Machine-learning estimates, not calculations

[ML-estimated HSE06 hybrid DFT] HfO2 (Pca21), Li on Hf's site next to O on Hf's site (remark: shallow levels aren't counted): (-7/-8) thermodynamic transition level above the valence band edge = 5.73 eV